Neural-network predictions for known or invented materials

crystal  functional  remark  p-SBH [eV]
R-3 Pd20Te7(01-12) on P42/mnm SnO2(101)  ML-r2SCAN+rVV10 with HSE06 band edges  this method failed a lab check  2.63
CsCl-type NdZn(110)/hexagonal K3Bi(10-11) interface  ML-r2SCAN+rVV10 with HSE06 band edges  this method failed a lab check; 4f levels left out  0.72
cubic HfRu(100)/orthorhombic P2O5(100) interface  ML-r2SCAN+rVV10 with HSE06 band edges  this method failed a lab check  6.83
tetragonal WSi2(001)/GaSiS2(110) [I-42d] interface  ML-r2SCAN+rVV10 with HSE06 band edges  this method failed a lab check  1.06
orthorhombic NiSi(011)/tetragonal Sr3SiO5(101) interface  ML-r2SCAN+rVV10 with HSE06 band edges  this method failed a lab check  3.21
I41/amd YSi2(001) on Fm-3m Li3Sb(111)  ML-r2SCAN+rVV10 with HSE06 band edges  this method failed a lab check  0.06
cubic Laves phase YNi2(100)/tetragonal TmOI(001) interface  ML-r2SCAN+rVV10 with HSE06 band edges  this method failed a lab check; 4f levels left out  3.48
tetragonal Nb4O5(101)/α-Mg3Sb2(10-11) interface  ML-r2SCAN+rVV10 with HSE06 band edges  this method failed a lab check  0.44